Properties predicted by machine learning for real and hypothetical materials (not calculations).

Calculations on BiAuF6 in Cmc21 with ML-r2SCAN yield an ion-clamped dielectric constant of 3.2.

Calculations on an amorphous Ta0.7Ti0.3O2.35/GaN stack with ML-r²SCAN with hybrid band edges (remark: a learned potential made the glass; this method failed a lab check) yield a conduction band offset (Ta0.7Ti0.3O2.35 relative to GaN) of 1.0 eV.